ML-r2SCAN gives the lutetium monosulfide(100) surface (Fm$\bar{3}$m) a WF of 2.3 eV.
ML-r2SCAN+rVV10 predicts that the MAX-phase Zr$_2$NIn(0001) surface has a WF of 4.4 eV.
ML-r2SCAN gives the Be$_3$Nb$_3$Si$_2$(011) surface (Cmcm) a WF of 4.4 eV.
ML-r2SCAN+rVV10 predicts that the Hf$_5$Si$_3$Ge$_2$Se$_3$O$_2$(100) surface (Cmcm) has a WF of 4.6 eV.
ML-r2SCAN gives the Pt$_2$MnSr$_2$N(130) surface (Cmmm) a WF of 3.0 eV.
ML-r2SCAN gives the Rh$_4$FeTi$_5$(001) surface (P4/mmm) a WF of 4.0 eV.
ML-r2SCAN+rVV10 predicts that the TlSr$_3$Li(110) surface (Cmcm) has a WF of 2.7 eV.
ML-r2SCAN predicts that the Ga$_2$Rh$_5$Y$_3$(0001) surface (R$\bar{3}$m) has a WF of 3.0 eV.
ML-r2SCAN gives the (100) surface of Co2Ni5Pt (Pbam) a WF of 4.8 eV.
ML-r2SCAN predicts that the OsFeMgSi$_2$(110) surface (I$\bar{4}$m2) has a WF of 4.3 eV.
ML-r2SCAN+rVV10 gives the Tl$_7$Hg$_5$(131) surface (C2/m) a WF of 3.8 eV.
ML-r2SCAN+rVV10 gives the GaNi$_6$Y$_2$(10$\bar{1}$) surface (C2/m) a WF of 3.8 eV.